# Predictions of a model fitted to DFT for possibly hypothetical materials (not first-principles results)

ML-DFT-r2SCAN run on Mn2B [#140], V_{B}[0], B-rich finished: energy of formation = 2.01 eV
ML-DFT-r2SCAN run on CuPtGe2O7 [C2/m], neutral Pt vacancy, Pt-rich finished: energy of formation = 6.23 eV